Estimates for ideal, clean interfaces

Crystal & Method & Remark & Separation work [J/m²] \\
\hline
Fm-3m LaS(100)/P2$_{1}$/c Bi$_{2}$O$_{3}$(010) interface & estimated r2SCAN+rVV10 & this method failed a lab check: work of separation & 0.84 \\
C2/m Nb$_{2}$Se(001)/F-43m YPtSb(110) interface & estimated r2SCAN+rVV10 & this method failed a lab check: work of separation & 1.29 \\